Surrogate-model predictions

With surrogate r2SCAN, we obtain for interstitial Hf atoms with charge 0 in ZnTe (F-43m) (zinc-blende) a long-range migration barrier of 1.44 eV. With ML-estimated HSE06, we obtain for the interstitial Au atom, q = -1 in ZnO (P63mc) (wurtzite) a kinetic barrier to long-range diffusion of 0.95 eV. Calculations on Ti migration by the vacancy mechanism in SiC (P63mc) (4H, on Si's site, paired with a vacancy of Si, charge -2) with estimated r2SCAN yield a migration barrier of 3.63 eV. Calculations on interstitial Ta atoms in the +4 charge state in SnO2 (P42/mnm) (rutile) with ML-predicted r2SCAN yield a diffusion barrier of 1.26 eV.